Formula & Symmetry & Method & Remark & Band gap E$_g$ including spin-orbit coupling (r2SCAN) [eV] \\
\hline
orthorhombic LiSnAlO$_4$ & Imma, orthorhombic & ML-r²SCAN + spin-orbit coupling & - & 4.07 \\
orthorhombic C$_8$H$_9$ClTe$_2$ & Pnma, orthorhombic & ML-r²SCAN + spin-orbit coupling & - & 2.17 \\
hexagonal Li$_4$La$_3$Si$_5$N$_9$O$_5$ & P-6m2, hexagonal & ML-r²SCAN + spin-orbit coupling & - & 1.85 \\
monoclinic K$_2$HfH$_6$ & P2$_1$, monoclinic & ML-r²SCAN + spin-orbit coupling & - & 3.70 \\
K4Os2OI10 & I4/mmm & ML-r²SCAN + spin-orbit coupling & - & 0.39 \\
Na2LuTlO4 & P2/m & ML-r²SCAN + spin-orbit coupling & - & 1.60 \\
monoclinic RbLuGeS$_4$ & P2$_1$, monoclinic & ML-r²SCAN + spin-orbit coupling & - & 2.87 \\
monoclinic Li$_2$HfTeSeS & C2/m, monoclinic & ML-r²SCAN + spin-orbit coupling & - & 0.91 \\
triclinic RbSb$_2$(PO$_4$)(SO$_4$)$_2$ & P-1, triclinic & ML-r²SCAN + spin-orbit coupling & - & 4.68 \\
orthorhombic Ca$_8$SiAg$_{16}$Ge$_7$S$_{32}$ & Pna2$_1$, orthorhombic & ML-r²SCAN + spin-orbit coupling & - & 1.70 \\
RaClF & P4/nmm & ML-r²SCAN + spin-orbit coupling & - & 6.05 \\
SbF5 & P4/n & ML-r²SCAN + spin-orbit coupling & - & 4.74 \\
Na2H2 & P63/mmc & ML-r²SCAN + spin-orbit coupling & - & 3.99 \\
monoclinic Na$_3$Y$_2$Tl$_2$InO$_9$ & P2$_1$, monoclinic & ML-r²SCAN + spin-orbit coupling & - & 1.69 \\
rhombohedral NpSbSeBr & R-3m, rhombohedral & ML-r²SCAN + spin-orbit coupling & - & 0.26 \\
Ga2S3 & P63cm & ML-r²SCAN + spin-orbit coupling & - & 2.12 \\
orthorhombic SbAl$_2$InO$_6$ & Pnna, orthorhombic & ML-r²SCAN + spin-orbit coupling & - & 3.15 \\
monoclinic K$_6$V$_2$AsH$_3$O$_9$ & C2, monoclinic & ML-r²SCAN + spin-orbit coupling & - & 3.77 \\
monoclinic AgInTeS & Cc, monoclinic & ML-r²SCAN + spin-orbit coupling & - & 0.61 \\
monoclinic Ta$_2$Se$_2$O$_{11}$ & C2, monoclinic & ML-r²SCAN + spin-orbit coupling & - & 3.46 \\
monoclinic Nd(SH)S & Pc, monoclinic & ML-r²SCAN + spin-orbit coupling & 4f levels left out & 2.30 \\
monoclinic C$_4$H$_4$CdN$_4$O$_6$ & P2$_1$/c, monoclinic & ML-r²SCAN + spin-orbit coupling & - & 3.21 \\
Rb4Hf4SnO12 & P-3m1 & ML-r²SCAN + spin-orbit coupling & - & 4.18 \\
tetragonal Zr$_2$TeH$_2$SeI$_2$ & P4/mmm, tetragonal & ML-r²SCAN + spin-orbit coupling & - & 0.97 \\